AlAs0.125P0.875/GaAs heterojunction, coherently strained to (001)-oriented AlAs by ML-HSE06 + SOC (remark: this method failed a lab check) => ΔEv (AlAs0.125P0.875 relative to GaAs) -0.8 eV